# Predictions of a model fitted to DFT for materials that may not exist

Calculations on KScS2 (space group P63/mmc, #194) with ML-DFT-HSE06 yield a n of 2.19.
With ML-r²SCAN shifted to the HSE06 gap, we obtain for HgThF6 (space group R-3, #148) a real part of the refractive index at 589 nm with the electric field perpendicular to c of 1.59.
Calculations on Cs3LaSb2S6 (space group C2/m, #12) with ML-r²SCAN+rVV10 shifted to the HSE06 gap yield a direct absorption coefficient at 589 nm of 0.0 per μm.
Calculations on ScMn2Co2B4 (space group C2, #5) with ML-DFT-r2SCAN yield an elastic constant C13 of 106 GPa.
With ML-r²SCAN shifted to the HSE06 gap, we obtain for Ra5(AsO4)2(SO4)S (space group Pm) a direct-transition absorption onset at α = 1 × 10⁴ cm⁻¹ of 4.46 eV.
Calculations on Ca4Ti10In2Ir4N3 (space group I-4m2, #119) with ML-DFT-r2SCAN yield an Im ε_inter at ħω = 5 eV of 8.6.
With ML-DFT-r2SCAN, we obtain for CaPt2GaGe (space group P4/nmm) an unscreened free-electron (Drude) plasma energy of 4.84 eV.
With ML-DFT-r2SCAN, we obtain for Ni2Te3InGe4 (space group P-4m2, #115) an estimated band gap with SOC of 0.00 eV.